ML-r2SCAN with HSE06 band edges gives Pd on GaN(0001) (remark: this method failed a lab check) an electron barrier height of 1.47 eV. ML-HSE06+D3 gives C2CsF6O4PS2 [No. 15] a formation energy per atom of -1.74 eV per atom. ML-r2SCAN+rVV10 predicts that amorphous Zr0.71Sr0.29O1.42N0.194 (remark: a learned potential made the glass) has a formation energy of -3.31 eV per atom. ML-r2SCAN gives Mg4SrY3 [No. 123] a shear modulus G of 22.8 GPa. ML-r2SCAN+U predicts that LiMn3Na2O12Rh3 [No. 152] has a bulk modulus of 103 GPa. ML-r2SCAN+rVV10 gives the (0001) surface of NaCdSb [P63/mmc] an E_vac − E_VBM of 2.72 eV. ML-r2SCAN+rVV10 gives rhombohedral RbHoO2(0001) on top of rhombohedral RbHoS2(0001) (remark: this method failed a lab check) a work of separation per unit area of 1.27 J m⁻². ML-r2SCAN+rVV10 gives single-layer MoSSe (Se side down) supported on Nb2CS2 an unrelaxed interfacial cleavage energy of 0.36 J m⁻². ML-r2SCAN+rVV10 predicts that amorphous Sb32Ge25Se43 (remark: a learned potential made the glass) has a formation energy of -0.08 eV per atom. ML-r2SCAN+rVV10 with HSE06 band edges gives single-layer MoS2 supported on NbC(100) (remark: this method failed a lab check) an electron barrier height of 0.19 eV. ML-r2SCAN gives paired Ge-on-W and W-on-Ge antisites in GeMgO6W [No. 163] (charge: 0) an energy required to interchange two atoms on nearby lattice sites of 0.83 eV. ML-r2SCAN predicts that CeCu4Ga [Cmmm] has a room-temperature resistivity of 26.0 μΩ cm. ML-r2SCAN with HSE06 band edges predicts that the interface between Rh2P and ZnTe(110) (remark: this method failed a lab check) has an electron barrier height of 1.17 eV. ML-r2SCAN+rVV10 gives Fm-3m Co2MnSi(110) on Fm-3m VN(100) (remark: this method failed a lab check) a work of separation per unit area of 2.45 J m⁻². ML-HSE06 gives F7Mn6O5 [No. 1] a predicted bandgap energy of 1.59 eV. ML-r2SCAN gives the (01-11) facet of Mn3Nb2Ta [No. 164] a workfunction of 3.85 eV. ML-r2SCAN+rVV10 predicts that Ba5BiMn5 [No. 12] has an unscreened plasma frequency of 1.16 eV. ML-r2SCAN+rVV10 with HSE06 band edges gives an orthorhombic Ag2BaSnS4(001)/cubic PbSe(110) heterostructure, lattice match 3 a VBM of Ag2BaSnS4 relative to PbSe of -0.14 eV. ML-HSE06 predicts that AgAl2AsO15Os2Pb4 [No. 225] has a predicted bandgap energy of 1.70 eV. ML-r2SCAN+rVV10 predicts that the (010) facet of OSn [No. 57] has an E_vac − E_VBM of 5.26 eV. ML-r2SCAN gives amorphous Co62B30Sb8 (remark: a learned potential made the glass) a formation energy of 0.06 eV per atom. ML-r2SCAN+rVV10 predicts that La3AlS6 [Cmc21] has an average lattice thermal conductivity κL at 300 K without isotope scattering (Boltzmann transport equation, r2SCAN) of 2.93 W m⁻¹ K⁻¹. ML-HSE06 gives the (0001) facet of MgO3Ti [No. 148] (from the bulk band edges) an E_vac − E_VBM of 6.72 eV. ML-r2SCAN+rVV10 with HSE06 band edges gives an orthorhombic Ca2Ge(100)/half-Heusler ThNiSn(110) heterostructure, lattice match 2 a VBM of Ca2Ge relative to ThNiSn of -0.03 eV.